Estimated by a model fitted to DFT

monoclinic hafnium dioxide [P2_1/c], nitrogen interstitial migration, +3 charge state by ML-estimated DFT (r2SCAN) → migration barrier 1.94 eV